Estimates, from a fitted model

# ML-estimated volume per atom [Å³]; ML-estimated Young modulus [gigapascals]; ML-estimated highest phonon frequency [cm-1]
Nd₅Co₁₉Pd₆ | 15.09 130 276
H₁₀PS₂O₄Cl₃ | 13.51 13 3064
SnPtS | 19.06 160 330
Zn0.39Co0.61Te | 22.5 64 238
Li₃NdAs₂O₈ | 11.91 110 904
BaScO₃ | 14.29 160 573
Ba2GeTe3 | 37.1 43 176
In₂W₂O₉ | 12.17 160 930
KScBV₂HO₉ | 13.01 74 1726
Eu₂C(OCl)₂ | 19.85 51 960
Ba₂GdInS₆ | 25.8 65 372
H6GeC6S4O3 | 13.67 15 3090
C₇H₅TlO₅S | 11.85 18 3133
Mg₂CoFeS₄ | 18.63 79 382
GaTe₀.₂S₀.₈Cl (Pnnm) | 25.6 32 450
Na2HgH2Cl4O | 19.46 20 1797
CaCrGe₄O₁₀ | 12.73 100 919
CsTl2RhCl6 (Fm-3m) | 29.0 21 328
HoCoMo₂Te₈ | 25.9 59 271
TiH₆Sn₄I₂N₂O | 18.74 27 2215
LiGdH4S2O10 | 10.49 59 2402
CaZnAsF | 17.76 80 320
Ho₃Sb₂Ni₆ | 16.74 140 245
Si9H7ClN2 | 16.26 37 2092
BaLiScIr₂O₇ | 12.18 140 744
Pb₀.₉₅Eu₀.₀₅Te₀.₆Se₀.₃₅S₀.₀₅ | 31.3 60 68.2
K₂P₃ | 28.5 29 516
HoTlSe | 25.9 69 169
CdTe₂P₄H₆CN₃ | 17.23 24 2549
Ga₀.₃B₀.₇As (F4̄3m) | 16.09 200 677
Na₂Mg₃Al₂F₁₄ (I2₁3) | 11.45 100 672
BaVZnAs₂S₉ | 24.0 37 497